Approximate values from a learned model for possibly hypothetical materials (not calculations):

trigonal V3PPb6O16 (space group P3, no. 143) by ML-HSE06 hybrid DFT -> predicted Eg 3.17 eV
tetragonal Y2Co3Si2NiSn2 (space group P-4m2, no. 115) by ML-r2SCAN meta-GGA -> plasma frequency ωp 3.30 eV